La4HCu12 (space group Im-3m, cubic) was studied in ML-r2SCAN, where its predicted band gap equals 0.00 eV.
Within ML-r2SCAN, TaMnRuPt (space group Pmmm, orthorhombic) is found to have a predicted band gap of 0.00 eV.
ScHf2Al6 (space group I4/m, tetragonal) was studied in ML-r2SCAN, where its predicted band gap equals 0.00 eV.
Within ML-r2SCAN+rVV10, rubidium fluoride (space group Pbcm, orthorhombic) is found to have a predicted band gap of 6.61 eV.
Within ML-r2SCANh, YTe8Sc7S16 (space group R-3m) is found to have a predicted band gap of 1.06 eV.
Zr9Al8Ge4Pd3 (space group Cmcm, orthorhombic) was studied in ML-r2SCAN, where its predicted band gap equals 0.00 eV.
Within ML-r2SCAN+rVV10, Cu5Te2F (space group P-3m1, trigonal) is found to have a predicted band gap of 0.00 eV.
Ni5CoO6 (space group C2/m) was studied in ML-r2SCAN+U, where its predicted band gap equals 2.98 eV.
Within ML-r2SCAN, Co2Ge3Bi (space group P1, triclinic) is found to have a predicted band gap of 0.00 eV.
Within ML-r2SCAN, K3GaMg8 (space group Pnma, orthorhombic) is found to have a predicted band gap of 0.00 eV.
Within ML-r2SCAN, MgCo (space group C2, monoclinic) is found to have a predicted band gap of 0.00 eV.
Sr4ScTi3O12 (space group Im-3m, cubic) was studied in ML-r2SCAN, where its predicted band gap equals 0.00 eV.
Within ML-r2SCAN+rVV10, YHoBiS (space group R3m, rhombohedral) (remark: 4f levels left out) is found to have a predicted band gap of 0.00 eV.
Within ML-r2SCAN, Li7AsO6 (space group R3, rhombohedral) is found to have a predicted band gap of 4.44 eV.
Within ML-r2SCAN, Nb2Ni3Cu (space group P6_3/mmc, hexagonal) is found to have a predicted band gap of 0.00 eV.
Within ML-r2SCAN, Sc4Au5Ge6 (space group Cmc2_1, orthorhombic) is found to have a predicted band gap of 0.00 eV.
CrVO2ClF (space group Pcca, orthorhombic) was studied in ML-r2SCAN+U, where its predicted band gap equals 1.22 eV.
TaTi7Si8RhC7 (space group P4mm, tetragonal) was studied in ML-r2SCAN, where its predicted band gap equals 0.00 eV.
NaAg23(PO4)8 (space group I-4) was studied in ML-r2SCAN, where its predicted band gap equals 0.51 eV.
Sr6Ti4Pb3O13 (space group P21/m) was studied in ML-r2SCAN+U+rVV10, where its predicted band gap equals 0.00 eV.
Within ML-r2SCAN, Sr3Ca12TbIr3 (space group P-1, triclinic) (remark: 4f levels left out) is found to have a predicted band gap of 0.00 eV.
Ta2Co2Rh (space group P4/mbm, tetragonal) was studied in ML-r2SCAN, where its predicted band gap equals 0.00 eV.
Sr3TiRuO7 (space group I4mm, tetragonal) was studied in ML-r2SCAN+rVV10, where its predicted band gap equals 0.00 eV.
Rb3TaTe4 (space group Cmc2_1, orthorhombic) was studied in ML-r2SCAN+rVV10, where its predicted band gap equals 1.57 eV.
La2Te3Au (space group Cm, monoclinic) was studied in ML-r2SCAN, where its predicted band gap equals 0.09 eV.
Within ML-r2SCAN+U+rVV10, Ni2CrRuO6 (space group P2_1, monoclinic) is found to have a predicted band gap of 0.30 eV.
Within ML-r2SCAN, Ba2CrPoO6 (space group Fm-3m) is found to have a predicted band gap of 0.00 eV.
CsRb3(SeH)2I2 (space group R3m, rhombohedral) was studied in ML-r2SCAN+rVV10, where its predicted band gap equals 3.55 eV.
Within ML-r2SCAN, TiCd4Co2B2Pd13 (space group P4/mmm) is found to have a predicted band gap of 0.00 eV.
Within ML-r2SCAN+U, Tl3Mn2O4 (space group P2_1/c, monoclinic) is found to have a predicted band gap of 0.86 eV.
Li3Rh8Sn5 (space group Pm-3m, cubic) was studied in ML-PBEsol, where its predicted band gap equals 0.00 eV.
Sr2LaTaO6 (space group R-3m, rhombohedral) was studied in ML-r2SCAN, where its predicted band gap equals 3.80 eV.